Surrogate-model predictions for real and hypothetical materials (not first-principles results)

We ran ML-r²SCAN on Ag and Ni on each other's sites in ThNiAg [Pmmm, No. 47] (charge: 0) and found that its defect formation energy E_form of a closely spaced antisite pair is 0.44 eV.

When Gd and Au on each other's sites in Gd4Al4Ag5Ge2Au2 [P-3m1, No. 164] (charge: 0) is calculated with ML-r²SCAN, the defect formation energy E_form of a closely spaced antisite pair is 2.87 eV.